Estimates, from a fitted model

# ML-estimated enthalpy of formation [eV/atom]; ML-estimated highest phonon frequency [cm⁻¹]; ML-estimated shear modulus [GPa]
Al4Ta = -0.25 380 89
Ba3Ta3N7 = -1.30 840 57
Ca(GaH4)2 = -0.13 2000 11.4
ScSb2Br9 = -1.06 270 6.5
AlI2Br2 = -0.96 410 4.11
Bi0.94Sb0.06Cl3 = -0.99 300 9.5
Er2PtO5 = -2.74 710 70
scandium iodide = -1.40 250 9.2
aluminum iodate (No. 173) = -0.89 870 24.3
S13O34 = -1.19 1400 6.7
CeNi9O13 = -1.50 650 73
TbOF = -4.21 490 70
Rb13Si4 = 0.00 200 2.85
Li3Zn6MoN7 = -0.41 800 58
RhN = 0.08 610 105
Fe0.03Mn2.97N1.95 = -0.41 640 89